At the ML-DFT-PBEsol level, the (40-1) Sr8Pd2N surface [C2/m] shows a surface energy γ of 0.4 J m⁻².